Surrogate-model predictions

crystal	theory	remark	work of separation [J m-2]
NbPd₃(001) [I4/mmm]/BST50(110) [I4mm] [perovskite (100)] junction	ML-predicted r2SCAN+rVV10	this method failed a lab check: work of separation	2.7
Pm-3m HoMg(100) on I41/amd TaBO4(110)	ML-predicted r2SCAN+rVV10	this method failed a lab check: work of separation	2.34
Pnma IrSi(011) on P-6m2 ZrTe(10-11)	ML-predicted r2SCAN+rVV10	-	2.85
ditantalum nitride (0001) [P3̄1m]/ScPt(110) [Pm3̄m] junction	ML-predicted r2SCAN+rVV10	-	3.72